Surrogate-model predictions

{"formula": "beta-Ga2O3", "sg": "C2/m", "case": "lithium at a gallium site paired with interstitial gallium", "xc": "surrogate HSE06", "binding energy (positive if they attract) (Li_Ga(0) + Ga_i(+3) → Li_Ga–Ga_i(+3)) [eV]": 2.19}
{"formula": "zinc-blende InP", "sg": "F-43m", "case": "Al_In-C_i complex", "xc": "surrogate HSE06", "binding energy (positive if they attract) (Fermi level at the conduction band's bottom) [eV]": 0.4}
{"formula": "4H-SiC", "sg": "P63mc", "case": "complex of substitutional Re on the C site and a single F interstitial at nearest-neighbour separation", "xc": "estimated HSE06", "binding energy, neutral complex from neutral partners [eV]": 3.83}
{"formula": "β-Si3N4", "case": "beryllium substituting for silicon paired with interstitial carbon", "xc": "ML-HSE06", "pair binding energy at total charge 0 [eV]": 3.79}
{"formula": "diamond", "case": "Zr substituting for C next to interstitial K", "xc": "ML-estimated HSE06", "binding energy, neutral complex from neutral partners [eV]": 0.36}
{"formula": "θ-Al2O3", "case": "yttrium at an aluminum site beside calcium at an aluminum site", "xc": "ML-predicted HSE06", "reaction energy gain for Ca_Al(+1) + Y_Al(0) → Ca_Al–Y_Al(+1) [eV]": 0.22}
{"formula": "ceria (CeO2)", "case": "nearest-neighbor pair of a F interstitial and Se in place of one O atom", "xc": "ML-HSE06", "fixed-charge binding energy (q = +7) [eV]": 0.92}
{"formula": "cubic Y2O3", "sg": "Ia-3", "case": "1NN complex of the F interstitial with K occupying one Y site", "xc": "ML-predicted HSE06", "energy gain upon K_Y(-2) + F_i(0) → K_Y–F_i(-2) [eV]": 0.71}
{"formula": "Ge", "sg": "Fd-3m", "case": "Ga migration by the interstitial mechanism, diamond-cubic, charge +3", "xc": "ML-estimated HSE06", "kinetic barrier to long-range diffusion [eV]": 0.86}
{"formula": "Hf0.5Zr0.5O2 in hafnia's polar orthorhombic form, with Hf and Zr in alternate (001) planes", "case": "Sr atom at an interstitial site with charge +2", "xc": "ML-predicted r2SCAN", "migration barrier [eV]": 1.93}
{"formula": "bixbyite In2O3", "case": "sulfur in place of one oxygen atom next to a missing oxygen atom", "xc": "surrogate HSE06", "remark": "shallow levels aren't counted", "ε(+4/+2) above the valence band maximum [eV]": 0.95}
{"formula": "ZrO2", "sg": "P42/nmc", "case": "interstitial Ta diffusion, tetragonal, charge +2", "xc": "ML-HSE06", "migration barrier [eV]": 2.15}
{"formula": "cubic BN", "case": "nearest-neighbor pair of interstitial Ni and a vacancy on the N site", "xc": "ML-HSE06", "binding energy with the Fermi level at the valence band's top [eV]": -0.87}
{"formula": "AlAs", "sg": "F-43m", "case": "vacancy-mediated nickel diffusion, zinc-blende, on Al's site, paired with a vacancy of Al, charge -2", "xc": "surrogate r2SCAN", "diffusion barrier [eV]": 1.99}
{"formula": "α-quartz SiO2", "case": "Re substituting for Si as a nearest neighbour of interstitial K", "xc": "surrogate HSE06", "remark": "shallow levels aren't counted", "transition level above valence band (0/-1) [eV]": 7}
{"formula": "fluorite CaF2", "case": "complex of an extra Na atom between lattice sites and the Ge_Ca substitutional defect at nearest-neighbour separation", "xc": "estimated HSE06", "binding energy (positive if they attract) (Fermi level at the conduction band's bottom) [eV]": 1.91}